{"compound": "tetragonal Li4OBr2", "space_group": "#139", "method": "ML-HSE06", "electronic permittivity": 3.10}
{"compound": "amorphous As44Ge21Te29Se6", "method": "ML-r²SCAN+D3", "remark": "a learned potential made the glass", "formation energy [eV/atom]": 0.08}
{"compound": "rhombohedral Bi2ScInO6", "space_group": "#146", "method": "ML-HSE06", "electronic permittivity": 5.10}
{"compound": "IrO2 on SiGe(001)", "method": "ML-r²SCAN", "interface energy [J/m²]": -4.04}
{"compound": "Si3Ge9Pt4O4", "space_group": "I4/mcm", "method": "ML-r²SCAN", "shear modulus [GPa]": 54}
{"compound": "InPSb (Sb fraction 0.375)/Al0.4375Ga0.5625As0.125Sb0.875 heterojunction, strained to GaSb (001)", "method": "ML-HSE06 + spin-orbit coupling", "remark": "this method failed a lab check", "electron barrier from the first layer into the second [eV]": 0.76}
{"compound": "BiOCl (001)–Zr (0001) interface", "method": "ML-r²SCAN+rVV10 with HSE06 band edges", "electron barrier [eV]": 0.30}
{"compound": "monolayer WSe2 contacted by HfTe2", "method": "ML-r²SCAN+rVV10", "unrelaxed work of separation [J/m²]": 0.26}
{"compound": "RhSi/In2AsP (110) interface", "method": "ML-r²SCAN", "interface energy [J/m²]": 1.10}
{"compound": "monoclinic KCuCrSe3", "space_group": "#11", "method": "ML-r²SCAN+rVV10", "shear modulus [GPa]": 20.0}
{"compound": "orthorhombic ruthenium diantimonide", "space_group": "#58", "system": "Sn incorporated on the Sb sublattice (Sn_Sb), in the growth that favours it most", "method": "ML-r²SCAN with HSE06 band edges", "remark": "further charges may be stable", "formation energy with Fermi level in mid gap [eV]": 0.43}
{"compound": "amorphous SiBON (25.2 at.% Si, 13.6 at.% B, 42.3 at.% O and 19 at.% N)", "method": "ML-r²SCAN+rVV10", "remark": "a learned potential made the glass", "formation energy [eV/atom]": -2.17}
{"compound": "AgPtSi", "space_group": "Pmc21", "system": "(100) surface", "method": "ML-r²SCAN+rVV10", "work function [eV]": 4.66}
{"compound": "CuFeO2", "space_group": "Pna21", "system": "neutral O vacancy, O-rich", "method": "ML-HSE06", "formation energy [eV]": 3.26}
{"compound": "cubic cobalt arsenide", "space_group": "#216", "method": "ML-r²SCAN", "estimated band gap [eV]": 0.00}
{"compound": "TiAg5Au2", "space_group": "I4/mmm", "method": "ML-r²SCAN", "formation energy [eV/atom]": -0.03}